These calculated values have been blurred a little, so none is exact.

Estimated diffusion activation energy for Mg migration by the vacancy mechanism in Au (Fm-3m, fcc, on Au's site, paired with a vacancy of Au) (approximate r2SCAN): about 0.53 eV.
The metastable trap depth E$_c$ − E$_t$ (+/0) for N on O's site next to Y on Hf's site in monoclinic HfO2 (P21/c) (remark: the host may rearrange around N_O–Y_Hf(+1)), according to approximate HSE06, is about 3.1 eV.
For Cl on the C site adjacent to interstitial O (Cl$_\text{C}$–O$_\text{i}$) in 4H-carborundum (P6$_3$mc, #186), we find the approximate HSE06 pairing energy for neutral pair from neutral constituents (> 0 is attractive) to be 3.48 eV.
Based on approximate r2SCAN, the solute segregation energy at the strongest trapping site for Pt with C in solid solution (700 K) is estimated at -0.86 eV.
For the migration barrier in the (0 0 1) plane for the Be–vacancy pair moving on the Al sublattice in AlN (aluminium nitride) (P6$_3$mc, #186, wurtzite, q = -4) (remark: The guest and the vacancy have formal charges of one sign, so they may repel, and be kept together only by the definition), the approximate r2SCAN value is 2.79 eV.
The predicted trap depth E$_c$ − E$_t$ (2+/0) for Ge on La's site next to Ge on La's site in hexagonal La2O3 (P-3m1), using approximate HSE06, is 2.5 eV.
In approximate r2SCAN+rVV10, the work per unit area to rigidly separate the interface associated with a Ga(010) contact to SnS$_2$ monolayer (remark: the sheet didn't stay whole) is about 7.4 J m-2.
For O_i at the Si$_{0.5}$Ge$_{0.5}$/Si(111) heterointerface (0.65×10¹⁴ cm⁻²) (remark: the alloy is an ordered stand-in), we find the approximate r2SCAN dopant segregation energy (interface minus Si bulk) to be about -0.3 eV.
System: Ge on Al's site next to interstitial H in α-Al2O3 (R-3c); functional: approximate PBE0; trap level E$_t$ − E$_v$ (-/2-): about 6.66 eV.
Approximate r2SCAN | Al on the La site adjacent to Hf on the La site (AlLa–HfLa) in hexagonal lanthanum sesquioxide | metastable trap level E$_t$ − E$_v$ (0/-) | 3.4 eV
